Machine-learning estimates, not calculations

Q: What does ML-estimated HSE06 give for the Be_Hf-Nb_Hf complex in monoclinic HfO2 (P21/c)?
A: The binding energy (positive if they attract) (Be_Hf(-2) + Nb_Hf(0) → Be_Hf–Nb_Hf(-2)) is 0.22 eV.

Q: What does ML-predicted HSE06 give for the Ge_Al-Se_O pair in α-Al2O3?
A: The binding energy (positive if they attract) (Ge_Al(-1) + Se_O(0) → Ge_Al–Se_O(-1)) is 0.63 eV.